The following values are all machine-learning estimates of the named functional's results, rather than calculations or measurements. Some random noise has been added.

Within the ML-r2SCAN meta-GGA approximation, the energy of segregation (dopant at the optimal interface site minus dopant in the semiconductor) for an interstitial Pd atom at the plane of contact between EuSi2 (ThSi2 type) and SiGe (100) (remark: an idealized interface) takes the value -2.35 eV.
The ML-HSE06 hybrid DFT functional places the Eb (positive = bound) for neutral defects for Ga_C–Cr_C in cubic C (Fd3̄m) at 0.5 eV.
Checked the ML-HSE06 hybrid DFT binding energy Eb for neutral pair from neutral constituents (positive means attraction) for a boron interstitial defect adjacent to an aluminum atom occupying a silicon lattice site in zinc-blende SiGe (an ordered alloy) and got about 1.8 eV.
For the nearest-neighbour pair of an adsorbed Mo atom and a single Li adatom in WS2 monolayer, we find the ML-HSE06 hybrid DFT pair stabilization energy (energy saved by combining two neutral defects into a neutral complex) to be 1.0 eV.
For reference, the ML-HSE06 hybrid DFT binding energy Eb (positive means attraction) for neutral defects for interstitial Al adjacent to interstitial Na in Ge is 0.9 eV.
